Task: estimate the ML-r²SCAN+rVV10 result for RbLiCeBr₆ in No. 163.
Answer: electron effective mass 48 m_0

Q: What does ML-r²SCAN+rVV10 give for RbAgSnSe₃ in No. 4?
A: The electron effective mass is 0.275 m_0.

Q: What does ML-r²SCAN+rVV10 give for C₈Na₉NO₂S in No. 156?
A: The electron effective mass is 0.88 m_0.

Q: What does ML-r²SCAN+U give for Ti₃Cr₆Fe₃O₂₀ in No. 2?
A: The electron effective mass is 12.0 m_0.

Q: What does ML-r²SCAN+rVV10 give for C₂₂H₂₄RuN₆Se₁₀ in No. 2?
A: The electron effective mass is 4.7 m_0.

Task: estimate the ML-r²SCAN+U result for BiFeTeO6 in P-31c.
Answer: electron effective mass 4.7 m_0

Q: What does ML-r²SCAN+U give for LiTiMoO4 in Cmcm?
A: The electron effective mass is 3.5 m_0.

Q: What does ML-r²SCAN give for NaThCsH₆ in No. 216?
A: The electron effective mass is 1.01 m_0.